ML-r2SCAN+rVV10 gives a Ca3BSbN2(0 1 0) slab (Pnma) a specific surface energy of 0.9 J/m². ML-HSE06 gives Au2O2(SO4) (Pc) a predicted bandgap of 2.5 eV. ML-r2SCAN gives SrY3S4 (Pmmm) a predicted bandgap of 0.0 eV. ML-r2SCAN predicts that Mg8CuZn2 (C2/m) has a bulk elastic modulus of 48 GPa. ML-r2SCAN+rVV10 predicts that Rb2TlNp2O7 (I4/mmm) has a bulk elastic modulus of 78 GPa. ML-r2SCAN+rVV10 predicts that a-(WO3)0.618(HfO2)0.335(Ga2O3)0.047 (remark: a learned potential made the glass) has a Young's modulus of elasticity of 51 GPa. ML-r2SCAN predicts that Ca2InRhO6 (P21/c) has a bulk elastic modulus of 158 GPa. ML-r2SCAN with HSE06 band edges predicts that Fe on Mg's site in BaMg3SiN4 (I41/a) (in the growth that favours it most) (remark: further charges may be stable) has a formation energy for EF in the middle of the band gap of 0.9 eV. ML-HSE06+SOC gives AlAs0.75Sb0.25/AlAs on Ge(001) (remark: this method failed a lab check) a valence-band offset (first layer minus the second layer) of 0.5 eV. ML-r2SCAN predicts that the (331) surface of Dy6Tl2C (Fm-3m) has an E_vac − EF of 3.3 eV. ML-r2SCAN+rVV10 gives amorphous Ge46Sb38Ga16 oxide (remark: a learned potential made the glass) a mass per unit volume of 4.8 g/cm³. ML-r2SCAN with HSE06 band edges predicts that Ni3Sn4 on AlP(110) (remark: this method failed a lab check) has an Ec − EF at the interface of 0.9 eV. ML-r2SCAN+U gives cobalt indate (CoIn2O4) (Fd-3m) a hole effective mass mp* of 5 m₀. ML-r2SCAN+rVV10 predicts that InCu2BSe2S2 (P-1) (at a temperature of 300 K) has an isotope-pure lattice thermal conductivity (LTC) of 2.4 W m⁻¹ K⁻¹. ML-r2SCAN+U predicts that Li24GeMn3Cl32 (I4/mmm) has a ΔHf of -1.9 eV/atom. ML-HSE06 predicts that K3TaO4 (Pnma) (remark: without LO-TO splitting) has a highest-frequency Γ mode without LO–TO splitting of 871 cm⁻¹. ML-r2SCAN+D4 predicts that a C6H14N4(2 0 -1) slab (P21/c) has a specific surface energy of 0.1 J/m². ML-r2SCAN+rVV10 predicts that NbPTe3Se (Pnma) has a ΔHf of -0.3 eV/atom. ML-r2SCAN+rVV10 gives I4/mmm In(101) on a Fm-3m Ar(111) substrate (remark: this method failed a lab check) a W_sep of 0.1 J/m². ML-HSE06 predicts that NaIr4GaAl2P (P4/nmm) has a predicted bandgap of 0.0 eV. ML-r2SCAN+rVV10 with HSE06 band edges gives I41/amd GdVO4(110) on P21/c LaTaO4(001), fit 2 (remark: 4f levels left out) a valence-band offset (film minus the substrate) of -0.9 eV. ML-DD-r2SCANH with spin-orbit coupling predicts that rubidium orthovanadate (Rb3VO4) (P-3m1) has a predicted bandgap of 7.4 eV. ML-HSE06 predicts that Si on the As site in boron arsenate (BAsO4) (P3121) (remark: further charges may be stable) has an acceptor ionization energy (0/-) of 1.3 eV. ML-r2SCAN+rVV10 gives Li2YAl5TeSe9 (Cc) a bulk elastic modulus of 36 GPa. ML-r2SCAN predicts that a Mg2Pt5B(1 1 0) slab (I4mm) has an E_vac − EF of 4.6 eV. ML-r2SCAN+rVV10 predicts that Pmmn Ag3Sn(100) on a R-3m Bi2Te2S(0001) substrate (remark: this method failed a lab check) has a W_sep of 0.5 J/m². ML-r2SCAN+rVV10 predicts that a CsZrTe2Se(1 0 0) slab (C2/c) has a valence band maximum below the vacuum level of 3.6 eV. ML-r2SCAN predicts that the (021) surface of Li5AlO4 (Pmmn) has a valence band maximum below the vacuum level of 4.6 eV. ML-r2SCAN+rVV10 gives a Li2HgSnSe4(0 1 0) slab (Pc) a specific surface energy of 0.3 J/m². ML-r2SCAN+rVV10 gives the SiO2(110) (rutile structure)/Be(0001) interface (remark: this method failed a lab check) a W_sep of 0.8 J/m². ML-HSE06 predicts that Cs2PbNp2Se6 (C2/m) has a predicted bandgap of 1.8 eV. ML-r2SCAN predicts that the (0001) surface of La3RhIr2Sn3 (P-62m) has an E_vac − EF of 2.9 eV.